Estimates, from a fitted model

ML-estimated fundamental band gap [eV]:
LuP₀.₄Ta₀.₆O₄: 5.2
Tl$_2$NiS$_2$ (Immm, No. 71): 0.72
Li$_9$La$_2$Bi$_3$S$_{12}$: 1.6
W$_{0.4}$Mo$_{0.6}$Se$_2$: 1.6
Sn$_{0.8}$Ca$_{0.2}$S: 1.2
Ge$_2$Sb$_2$Se$_{0.2}$Te$_{3.8}$S: 0.67
CeIn$_{2.85}$Al$_{0.15}$S$_6$: 1.3
K$_3$Y$_3$H$_2$O$_7$: 5.1
Sb$_2$Se$_{2.18}$S$_{0.82}$: 1.3
ErP$_2$BiO$_8$: 4.4
CaMnIrS$_6$: 1.1
NaGaSe$_2$: 2.9
Mg3.98Mn0.02Ta2O9: 4.8
GeBi$_{3.96}$Tl$_{0.04}$Te$_7$: 0.20
GaBi$_{0.04}$Sb$_{0.96}$: 0.57
Na₀.₉K₂.₁ZnB₅O₁₀: 4.1
LiCdBS3: 3.4
CaGa$_2$As$_2$: 0.74
AgBi$_{0.85}$Sb$_{0.15}$Te$_2$: 0.26
Ge$_{0.9}$Se$_{0.1}$ (Cmce, No. 64): 0.8
CsScAs$_2$S$_6$: 2.2
AgGa$_{0.34}$In$_{0.66}$Te$_2$: 1.1
Ama2 K3EuC3O9: 3.3
Hg0.96Ba0.04I2: 2.6